formula  symmetry  case  functional  remark  result
SrMoO$_{4}$ (strontium molybdate)  Pmn2$_{1}$  -  ML-r2SCAN+rVV10  -  compression modulus 62 GPa
tetragonal AlInP$_{2}$(112) [zincblende (110)] with a rhombohedral CuRhO$_{2}$(10$\bar{1}$4) overlayer  -  -  ML-r2SCAN+rVV10 with HSE06 band edges  -  valence band offset of CuRhO$_{2}$ with respect to AlInP$_{2}$ -0.2 eV
Co$_{6}$Si$_{24}$Ni$_{38}$P$_{3}$  Fm$\bar{3}$m  -  ML-DFT (PBEsol)  -  shear modulus 77 GPa
NaTi$_{2}$BrCl$_{8}$  Pmc2$_{1}$  -  ML-r2SCAN+U+rVV10  -  E$_{f}$ -1.7 eV/atom
melt-quenched amorphous Al–Ti–Ge–O (25.6 at.% Al, 6 at.% Ti, 6 at.% Ge and 62.4 at.% O)  -  -  ML-r2SCAN meta-GGA  a learned potential made the glass  static dielectric constant ε$_{0}$ 11
hexagonal ZnO(10$\bar{1}$0) with a trigonal GaAsO$_{4}$(01$\bar{1}$2) overlayer  -  -  ML-r2SCAN+rVV10 with HSE06 band edges  -  valence band offset of GaAsO$_{4}$ with respect to ZnO -1.8 eV
amorphous Al51Si31Y18 oxide  -  -  ML-r2SCAN meta-GGA  a learned potential made the glass  energy of formation per atom -3.2 eV/atom
rhombohedral KNdTe$_{2}$(10$\bar{1}$4) with a half-Heusler LiZnP(110) overlayer  -  -  ML-r2SCAN+rVV10 with HSE06 band edges  4f levels left out  valence band offset of LiZnP with respect to KNdTe$_{2}$ 0.4 eV
Sm$_{2}$SiSe$_{5}$  Pnma  -  ML-r2SCAN meta-GGA  -  shear modulus 33 GPa
WMoSe2S2  P-6m2  Cl on Se's site  ML-HSE06 hybrid DFT  further charges may be stable  (+/0) thermodynamic transition level above the valence band edge 1.1 eV
InP/MgS$_{0.625}$Te$_{0.375}$ heterojunction grown on GaP(001)  -  -  ML-HSE06 + SOC  this method failed a lab check  valence band offset of InP with respect to MgS$_{0.625}$Te$_{0.375}$ 0.3 eV
Sc$_{2}$TiO$_{5}$  P2$_{1}$/c  -  ML-r2SCAN+U, with HSE06's ε∞  -  static relative permittivity 20
Li$_{2}$PbTeO$_{6}$  R3  -  an ML model of a calculation of effective masses (r2SCAN on HSE06's structure, without spin-orbit coupling)  -  direction-averaged hole mass 5 m0
La$_{2}$GaCuO$_{2}$Te$_{2}$  P$\bar{4}$m2  -  ML-r2SCAN meta-GGA  -  compression modulus 63 GPa
Ba$_{2}$AgZn$_{2}$Al  Ibam  -  ML-r2SCAN meta-GGA  -  estimated VBM–CBM gap 0.0 eV
Na(H$_{3}$AsO$_{4}$)(H$_{2}$AsO$_{4}$)  P2$_{1}$/c  (10$\bar{2}$) slab, from the bulk band edges  ML-HSE06 hybrid DFT  -  ionization potential 8.9 eV
melt-quenched amorphous Si–Zr–Ta–O–N (16 at.% Si, 13 at.% Zr, 8.2 at.% Ta, 31.4 at.% O and 31.4 at.% N)  -  -  ML-r2SCAN meta-GGA  a learned potential made the glass  static dielectric constant ε$_{0}$ 17
MnTi4(VO4)6  R-3  -  ML-r2SCAN+U and HSE06  -  static relative permittivity 19
CaSi on CdS(000-1)  -  -  ML-r2SCAN meta-GGA  -  interface energy per unit area -2.0 J/m2
Mg2TeSe  Cm  (010) surface, from the bulk band edges  ML-r2SCAN meta-GGA  -  ionization potential 6.1 eV
Sc$_{6}$AgGa$_{5}$  Cmmm  -  ML-r2SCAN meta-GGA  -  plasma energy 2.8 eV
Sr$_{2}$Au$_{5}$Sn$_{2}$  C2/m  -  ML-r2SCAN meta-GGA  -  plasma energy 3.9 eV
H$_{2}$BiInS$_{4}$  P2/c  -  ML-r2SCAN meta-GGA  -  estimated VBM–CBM gap 1.7 eV
amorphous SiO2/HfO2 with an oxide layer of 75% Nb and 25% Ac  -  -  ML-r2SCAN meta-GGA  a learned potential made the glass; this method failed a lab check; the HfO2 is largely crystalline  threshold voltage shift -0.29 V